Machine-learning estimates, not calculations

Formula	Case	Functional	Remark	Result
zinc-blende GaP	nearest-neighbour pair of Ga occupying one P site and the F interstitial	estimated HSE06	shallow levels aren't counted	transition level below conduction band (+1/0) 1.72 eV
monoclinic HfO2	As substituting for Hf adjacent to the Sr-on-Hf substitution	ML-predicted HSE06	shallow levels aren't counted	energy of the +1/-1 transition below the conduction band bottom 4.51 eV